# Estimates from a network trained on simulations for known or invented materials (not calculations)

BaY2WTe6 (P63/m); ML-r2SCAN; ρ(300 K) 139 micro-ohm cm
1L HfS2 contacted by Ti2CCl2; ML-r2SCAN+rVV10 with HSE06 band edges (remark: this method failed a lab check); Schottky barrier height for electrons 0.25 eV
a-Si17.4Ge11.9Al4.8O65.9; ML-r2SCAN+rVV10 (remark: a learned potential made the glass); density (d) 2.80 g/cm³
KSc18Te21 (P-62m); ML-r2SCAN+rVV10; ħω_p 1.96 eV
LaPdCuZn (R3m, No. 160); ML-r2SCAN; rigidity modulus 27.1 GPa
Ti2Nb3Zn2 (C2/m); ML-r2SCAN; rigidity modulus 42.6 GPa
La3Cu4Ge4 (Immm, No. 71), (107)-oriented surface; ML-BEEF-vdW, on RPBE's structures; adsorption energy ΔE_H calculated with the BEEF-vdW functional -0.40 eV
Sr3MgAgBiO7 (P-1, No. 2); ML-r2SCAN; estimated band gap 0.99 eV
Co2PdPt6 (Fmmm, No. 69); ML-r2SCAN; rigidity modulus 89 GPa
rhombohedral Ca2AsI (0001) on rhombohedral AgInO2 (11-20); ML-r2SCAN+rVV10 with HSE06 band edges; valence band step from AgInO2 to Ca2AsI 0.61 eV
CaB2PbO5 (Cc, No. 9); ML-r2SCAN; electron effective mass m* 1.27 mₑ
K2Sc2In2H4O9 (P2221, No. 17); ML-r2SCAN; electron effective mass m* 0.50 mₑ
interface between amorphous Sc0.7Ga0.3O1.5 and 1L MoS2; ML-r2SCAN with hybrid band edges (remark: a learned potential made the glass; this method failed a lab check); electron barrier height 2.29 eV
Fddd Ag2SeO4(011) on I4/mmm Bi2O2Se(103); ML-r2SCAN+rVV10 with HSE06 band edges; valence band step from Bi2O2Se to Ag2SeO4 -0.99 eV
AuIn2/AlGaN2 (000-1) stack; ML-r2SCAN with HSE06 band edges (remark: this method failed a lab check); Schottky barrier height for electrons 2.74 eV
Cr2Ga3Pd9Rh2 (I4/mmm); ML-r2SCAN; rigidity modulus 65 GPa
Ca4DyHo3Mn3NbO24 (P-1, No. 2); ML-r2SCAN (remark: 4f levels left out); estimated band gap 0.48 eV
ScCr6IrS12 (P-31m, No. 162), (10-10)-oriented surface; ML-r2SCAN; surface energy 0.97 J m-2
RaPb2P2 (R-3m, No. 166), Sb-for-Pb substitution (Sb_Pb); ML-HSE06 (remark: further charges may be stable); (+/0) thermodynamic transition level above the valence band edge 0.49 eV
CuGeSiP3 (Cc, No. 9), interstitial H atom (H_i); an ML model of the study of a defect (r2SCAN, against HSE06's band edges) (remark: further charges may be stable); defect formation energy E_f (EF at midgap, most favorable chemical potentials) 1.60 eV
SmAu2In (Fm-3m); ML-r2SCAN; rigidity modulus 20.8 GPa
YB12 on CdSe(000-1); ML-r2SCAN with HSE06 band edges (remark: this method failed a lab check); Schottky barrier height for electrons -0.08 eV
ZrAg (P4/nmm, No. 129), (001)-oriented surface; ML-r2SCAN; work function φ 4.19 eV
Ba7MnTa4Ca4O24 (C2, No. 5); ML-HSE06; estimated band gap 2.24 eV
TaPtTe5 (Cmcm, No. 63); ML-r2SCAN+rVV10; rigidity modulus 19.1 GPa
amorphous SiO2/HfO2 with an oxide layer of 75% Ba and 25% C; ML-r2SCAN (remark: a learned potential made the glass; this method failed a lab check; the HfO2 is largely crystalline); Vth shift -1.288 V
interface of BaTiO3 with NaTaO3, pseudomorphic on KTa0.5Sb0.5O3(001); an ML model of a dielectric-dependent hybrid+SOC (remark: this method failed a lab check); valence band step from NaTaO3 to BaTiO3 0.41 eV
amorphous germanium-antimony-selenium (8 at.% Ge, 13 at.% Sb and 79 at.% Se); ML-r2SCAN with HSE06's shift (remark: a learned potential made the glass; this method failed a lab check); estimated optical gap E_opt from Tauc extrapolation 1.43 eV
V2(SO4)3 (C2/c, No. 15); ML-r2SCAN+U; bulk modulus B 65 GPa
interface of β-Al1.5In0.25Ga0.25O3 with β-(AlxGa1−x)2O3 (x = 0.375), pseudomorphic on β-Al1.25In0.5Ga0.25O3(001); an ML model of a dielectric-dependent hybrid+SOC (remark: this method failed a lab check); conduction band step from β-Al1.5In0.25Ga0.25O3 to β-Al0.75Ga1.25O3 -0.25 eV
interface of GaAs with ZnS1−xTex (x = 0.875), pseudomorphic on Ge(110); ML-HSE06+SOC (remark: this method failed a lab check); valence band step from ZnS0.125Te0.875 to GaAs -0.19 eV
GaAs0.3125Sb0.6875/In0.875Al0.125As0.375P0.625 on In0.9375Al0.0625P(001); ML-HSE06+SOC (remark: this method failed a lab check); conduction band step from GaAs0.3125Sb0.6875 to In0.875Al0.125As0.375P0.625 -0.30 eV